Surrogate-model predictions

With ML-predicted HSE06, we obtain for vanadium substituting for carbon paired with interstitial fluorine in 4H-SiC (P63mc, hexagonal) a binding energy for (vanadium_C–F_i)^{-} from vanadium_C^{0} + F_i^{-} (positive if bound) of 0.94 eV.